Estimates, from a fitted model

# ML-estimated enthalpy of formation [eV/at.]
SiF2 | -2.71
Bi3B5 | 0.24
BiRu2 | 0.22
NdIO | -2.98
ZnMoSe2 (No. 194) | -0.64
DyCl | -1.80
SmAl4Fe3O12 (No. 155) | -2.82
Pt4Ge | -0.25
Ni4Pt (P42/m) | -0.08
Ca2MgGe2O7 | -2.73
AlMoP (No. 63) | -0.62
LiH3Ru2O6 | -1.24
FeHg4 | 0.10
InSn2 | -0.04
NiI | -0.23
Nb5P3 | -0.93